Estimated by a model fitted to DFT

| formula | symmetry | case | functional | remark | result |
|---|---|---|---|---|---|
| bulk 2H-WSe₂ | P6₃/mmc | Cr interstitial migration, 1+ charge state | surrogate DFT (r2SCAN) | - | migration barrier 0.94 eV |
| monoclinic HfO₂ | - | As dopant on a Hf site adjacent to an In dopant on a Hf site (As_Hf–In_Hf) | ML-predicted hybrid DFT (HSE06) | - | pairing energy for As_Hf (q = +1) + In_Hf (q = 0) → (As_Hf-In_Hf) (q = +1) (> 0 is attractive) 0.36 eV |
| C-type Sc₂O₃ | - | Be dopant on a Sc site adjacent to a N dopant on an O site (Be_Sc–N_O) | ML-predicted hybrid DFT (HSE06) | shallow levels aren't counted | trap level E_t − E_v (0/−1) 2.72 eV |
| 2H-WS₂ | - | Ta dopant on a W site adjacent to the K interstitial (Ta_W–Kᵢ) | ML-predicted hybrid DFT (HSE06) | - | pairing energy for Ta_W (q = -1) + Kᵢ (q = +1) → (Ta_W-Kᵢ) (q = 0) (> 0 is attractive) 0.47 eV |
| zircon (ZrSiO₄) | - | As dopant on a Zr site adjacent to a P dopant on a Zr site (As_Zr–P_Zr) | ML-estimated hybrid DFT (HSE06) | shallow levels aren't counted | trap level E_t − E_v (−2/−4) 5.84 eV |
| alpha-quartz SiO2 | P3221 | B on Si's site next to Li on Si's site | ML-predicted hybrid DFT (HSE06) | shallow levels aren't counted | trap level E_t − E_v (0/−1) 2.4 eV |
| Ga1 In1 O4 Zn1 | P2/m | Ta dopant on an In site adjacent to a Ta dopant on a Zn site (Ta_In–Ta_Zn), modeled as an ordered alloy | ML-hybrid DFT (HSE06) | - | pairing energy for Ta_In (q = +2) + Ta_Zn (q = +1) → (Ta_In-Ta_Zn) (q = +3) (> 0 is attractive) -0.32 eV |
| 4H-SiC | P63mc | B on Si's site next to S on Si's site | ML-predicted hybrid DFT (HSE06) | - | pairing energy for B_Si (q = -1) + S_Si (q = 0) → (B_Si-S_Si) (q = -1) (> 0 is attractive) 0.33 eV |
| diamond cubic Si | - | N substitutional adjacent to a Na substitutional (N_Si–Na_Si) | surrogate hybrid DFT (HSE06) | shallow levels aren't counted | trap level E_t − E_v (+1/0) 0.06 eV |
| sinoite (Si₂N₂O) | - | Mn dopant on a Si site adjacent to a Sc dopant on a Si site (Mn_Si–Sc_Si) | ML-estimated hybrid DFT (HSE06) | - | pairing energy for Mn_Si (q = -1) + Sc_Si (q = -1) → (Mn_Si-Sc_Si) (q = -2) (> 0 is attractive) -0.49 eV |
| HfZrO4 | Pc | C on Hf's site next to Ti on Hf's site, an ordered alloy | ML-hybrid DFT (HSE06) | - | pairing energy for C_Hf (q = -2) + Ti_Hf (q = -1) → (C_Hf-Ti_Hf) (q = -3) (> 0 is attractive) 0.21 eV |
| wurtzite AlN | P6₃mc | Li dopant on an Al site adjacent to a Si dopant on a N site (Li_Al–Si_N) | ML-predicted hybrid DFT (HSE06) | - | pairing energy for Li_Al (q = 0) + Si_N (q = +2) → (Li_Al-Si_N) (q = +2) (> 0 is attractive) 5.42 eV |
| rhombohedral LaAlO₃ | R3̄c | Ga dopant on an Al site adjacent to a Nb dopant on a La site (Ga_Al–Nb_La) | ML-predicted hybrid DFT (HSE06) | - | pairing energy for neutral defects (> 0 is attractive) 0.11 eV |
| fluorite-type CaF₂ | Fm3̄m | Sb interstitial migration, 1- charge state | surrogate DFT (r2SCAN) | - | migration barrier 0.79 eV |
| molybdenite (MoS₂) | P6₃/mmc | K dopant on a Mo site adjacent to the Cr interstitial (K_Mo–Crᵢ) | ML-estimated hybrid DFT (HSE06) | shallow levels aren't counted | trap level E_t − E_v (0/−1) 0.42 eV |
| fcc Ag | Fm3̄m | F interstitial migration | ML-estimated DFT (r2SCAN) | - | migration barrier 0.32 eV |
| rutile TiO2 | P42/mnm | Nb on Ti's site next to interstitial Cu | ML-hybrid DFT (HSE06) | shallow levels aren't counted | trap level E_t − E_v (+2/+1) 3.12 eV |
| Al2O3 | R-3c | Re migration by the interstitial mechanism, corundum, charge +3 | ML-DFT (r2SCAN) | - | migration barrier 3.81 eV |
| bixbyite In₂O₃ | Ia3̄ | Ba dopant on an In site adjacent to a C dopant on an O site (Ba_In–C_O) | estimated hybrid DFT (HSE06) | - | pairing energy for Ba_In (q = -1) + C_O (q = +6) → (Ba_In-C_O) (q = +5) (> 0 is attractive) 3.22 eV |
| rutile GeO₂ | P4₂/mnm | C interstitial migration, 4+ charge state | ML-predicted hybrid DFT (HSE06) | - | migration barrier 1.32 eV |
| CuAu-I ordered InGaAs2 | P-4m2 | Si on Ga's site next to interstitial C, an ordered alloy | ML-hybrid DFT (HSE06) | - | pairing energy for neutral defects (> 0 is attractive) 0.49 eV |
| cubic diamond (C) | - | Cr substitutional adjacent to the Be interstitial (Cr_C–Beᵢ) | ML-predicted hybrid DFT (HSE06) | - | pairing energy for Cr_C (q = 0) + Beᵢ (q = 0) → (Cr_C-Beᵢ) (q = 0) (> 0 is attractive) 1.44 eV |
| monoclinic ZrO₂ | P2₁/c | La dopant on a Zr site adjacent to the Zr vacancy (La_Zr–V_Zr) | ML-predicted hybrid DFT (HSE06) | - | pairing energy for La_Zr (q = -1) + V_Zr (q = -4) → (La_Zr-V_Zr) (q = -5) (> 0 is attractive) -0.16 eV |
| fcc Au | Fm3̄m | diffusion of the Cr_Au-V_Au complex | surrogate DFT (r2SCAN) | - | migration barrier 0.48 eV |